At the ML-HSE06 level, Co₂BaF₆ in Fm-3m, no. 225 shows an estimated bandgap energy of 5.1 eV.
At the ML-r2SCAN level, the Si–Fe antisite pair in Fe₅MnSi₂ in P4/mmm, no. 123 (charge: 0) shows a total energy change on exchanging the positions of two nearby atoms of 0.4 eV.
According to ML-r2SCAN+rVV10, BaZnAl2S5 in Pna21 has an enthalpy of formation of -1.5 eV/atom.
According to ML-r2SCAN+rVV10, GeSiTe glass (atomic ratio Ge:Si:Te = 16:26:58) (remark: a learned potential made the glass) has an elastic modulus of 21 GPa.